Sr$_6$PdSe$_5$ (space group C2/m) by ML-r2SCAN+rVV10 → highest LO phonon frequency at Γ 191 cm-1
CsLa$_{14}$HgAs$_2$Br$_{27}$ (space group R$\bar{3}$) by ML-r2SCAN+rVV10 → lowest bulk plasmon energy 2.8 eV
Sc4CuPd (space group F-43m) by ML-r2SCAN → color coordinate L* 80.4
LaGdTiO$_5$ (space group P31m) by ML-r2SCAN → minimum lattice thermal conductivity 1.16 W m-1 K-1
CdZnSe$_2$ (space group I$\bar{4}$2d) by ML-r2SCAN shifted to the HSE06 gap → E$_{onset}$ (direct absorption, α = 10/μm) 3.25 eV
Ga$_7$As$_3$O$_{18}$ (space group P2/m) by ML-r2SCAN+rVV10 shifted to the HSE06 gap → optical absorption coefficient for vertical transitions at a wavelength of 589 nm 0.0 per μm
MgRh$_4$Sn$_2$ (space group R$\bar{3}$m) by ML-r2SCAN → bulk modulus 161 GPa
Cd$_3$BeTe$_4$ (space group I$\bar{4}$2m), fluorine on the tellurium site (F$_{\mathrm{Te}}$), at the defect's most favorable μ limit by ML-r2SCAN+rVV10 with HSE06 band edges (remark: further charges may be stable) → defect formation energy of the 0 charge state for E$_F$ at the valence band edge 2.77 eV
C$_4$H$_3$O$_2$N$_2$Cl (space group P2$_1$) by ML-r2SCAN+rVV10 → estimated direct gap E$_g$^dir 3.33 eV
MoN2 (space group P63/mmc), Ta on Mo's site by ML-r2SCAN+rVV10 with HSE06 band edges (remark: further charges may be stable) → (0/-) CTL below the CBM 1.63 eV
NbPtAgZn (space group F-43m) by ML-r2SCAN → localised surface plasmon Q factor (−ε$_1$/ε$_2$) for 633 nm light 0.11
FrZrPS$_5$ (space group C2/m) by ML-r2SCAN → r²SCAN bandgap excluding SOC 2.09 eV
trigonal La$_2$O$_3$(0001)/thortveitite-type In$_2$Si$_2$O$_7$(010) heterojunction by ML-r2SCAN+rVV10 with HSE06 band edges → barrier height for electrons going from In$_2$Si$_2$O$_7$ to La$_2$O$_3$ 1.56 eV
Mg$_2$Ir$_5$BeB$_2$ (space group P4/mbm) by ML-r2SCAN → vibrational zero-point energy 50.6 meV atom⁻¹
YScAg$_2$ (space group Amm2) by ML-r2SCAN → ρλ figure of merit along the worst transport axis 21.9 ×10⁻¹⁶ Ω m²
BiInPO$_6$ (space group P4$_2$nm) by ML-r2SCAN → √⟨v_F²⟩ 3.47 ×10⁵ m/s
HfAs2 (space group Cmcm) by ML-r2SCAN → Debye temperature from the mean lattice vibrational frequency 296 K
Cu$_4$Al (space group R$\bar{3}$m) by ML-r2SCAN → stiffness matrix element C$_{12}$ 125 GPa
Ba3Ca2O5 (space group P3m1) by ML-r2SCAN → Young's modulus 77 GPa
La3Y13O24 (space group C2), (001) surface, from the bulk band edges by ML-HSE06 → EA 0.19 eV
NaAg2Y3F12 (space group P-4m2) by ML-r2SCAN + SOC → valence-band spin-splitting coefficient α 0.0253 eV Å
NaCdVO$_4$ (space group I$\bar{4}$) by ML-r2SCAN → phonon contribution to the static permittivity 3.81
Cs$_2$Na$_3$Cr$_3$O$_6$F$_8$ (space group P$\bar{1}$) by ML-r2SCAN → below-gap reflectance 0.0572
BiSbH$_6$ (space group P$\bar{1}$) by ML-r2SCAN → estimated direct gap E$_g$^dir 2.31 eV
BaYPd2In4 (space group Amm2) by ML-r2SCAN → reflectance at 450 nm 53.9 %
Pt(CH$_4$N$_2$Se)$_2$(SeCN)$_2$ (space group P$\bar{1}$) by ML-HSE06 → electronic dipole polarizability 38.6 Å³ per formula unit
Pt3Au2In2 (space group R-3m) by ML-r2SCAN → formation energy E$_f$ calculated with spin–orbit coupling (SOC) -0.30 eV/atom
Zn$_8$Ga$_2$In$_3$ (space group Cmmm) by ML-r2SCAN → imaginary dielectric function ε$_2$ (interband only) at 3 eV 9.7
Sc$_2$Rh$_4$TeSb$_3$ (space group P$\bar{4}$m2) by ML-r2SCAN → ρλ product along the best axis 17.6 ×10⁻¹⁶ Ω m²
Fm-3m LaBi(100) on I-42d SiO2(110) by ML-r2SCAN+rVV10 with HSE06 band edges (remark: this method failed a lab check) → Schottky barrier Φ$_p$ 5.07 eV
I4/mmm Ba4As2O(001) on F-43m SiC(110) by ML-r2SCAN+rVV10 → interfacial dipole -2.23 eV
ZnCdGe$_2$P$_4$ (space group I$\bar{4}$), (101) facet, from the bulk band edges by ML-HSE06 → EA 3.39 eV